# Surrogate-model predictions for known or invented materials (not first-principles results)

amorphous Sn₆As₆₇Sb₄Te₂₃ (at.%) by ML-r2SCAN with HSE06's shift (remark: a learned potential made the glass; this method failed a lab check) => predicted Tauc gap 0.46 eV
orthorhombic Sr₄Mg₂Se₃S₃ in Immm by ML-r2SCAN+rVV10 => bulk modulus 53 GPa
interface of Si₀.₆₂₅Ge₀.₃₇₅ with Si₀.₃₁₂₅Ge₀.₆₈₇₅ on a (110) Si₀.₂₅Ge₀.₇₅ substrate by ML-HSE06 + spin-orbit coupling (remark: this method failed a lab check) => electron barrier from the first layer into the second 0.19 eV
monoclinic Pt₄AlGe₃ in Cm by ML-PBEsol => energy of formation -0.58 eV per atom
4H-SiC–Si₀.₇In₀.₃O₁.₁₃N₀.₄₈ interface by ML-r2SCAN with hybrid band edges (remark: a learned potential made the glass; this method failed a lab check) => electron barrier -0.03 eV
rhombohedral PtO₂N₂ in R3̄m, F on the O site by ML-HSE06 (remark: further charges may be stable) => transition level above valence band (+1/0) 1.44 eV
triclinic CsNaAl₂Te₂S₂ in P1̄ by ML-r2SCAN+rVV10 => energy of formation -1.16 eV per atom
orthorhombic BeGaAlO₄ in Imma by ML-r2SCAN => mean lattice thermal conductivity with one isotope of each element at 300 K by the Boltzmann equation in r2SCAN 28.6 W/(m K)